# Estimates from a network trained on simulations

- R-3m CuRhO2(11-20) on P42/mnm MgF2(110), fit 3: ML-r2SCAN+rVV10 with HSE06 band edges valence offset (film less substrate) 5.08 eV
- InAs(111)A with a KCl(100) overlayer: ML-r2SCAN+rVV10 with HSE06 band edges valence offset (film less substrate) -3.77 eV
- Ibam SiS2(100) on C2/c BiVO4(010): ML-r2SCAN+rVV10 with HSE06 band edges valence offset (film less substrate) 0.72 eV
- AgCu₂PS₄(010) with an InSbS₃(001) overlayer: ML-r2SCAN+rVV10 with HSE06 band edges valence offset (film less substrate) -0.79 eV
- cubic C(110) with a Lu₂Ti₂O₇(110) overlayer: ML-r2SCAN+rVV10 with HSE06 band edges valence offset (film less substrate) -1.63 eV
- Bi₂OS₂(001) with a SrTiO₃(100) overlayer: ML-r2SCAN+rVV10 with HSE06 band edges valence offset (film less substrate) -1.46 eV
- Fm-3m HfO2(110) on Fddd InOF(011): ML-r2SCAN+rVV10 with HSE06 band edges valence offset (film less substrate) 0.94 eV
- monoclinic Ga₂O₃(100) with a BaF₂(110) overlayer: ML-r2SCAN+rVV10 with HSE06 band edges valence offset (film less substrate) -1.91 eV